Estimates, from a fitted model

NdZn3SeF7 has an ML-estimated bulk modulus of 81 gigapascals at room temperature.

Na3YbSb2; ML-estimated atomic volume Ω; 28.2 Å³

Bear in mind that ZnSbF6 (space group No. 148) has an ML-estimated atomic volume Ω of 13.97 Å³.

Re: ML-estimated elastic constant C12 of Sr(HO)2
It's 27.2 GPa.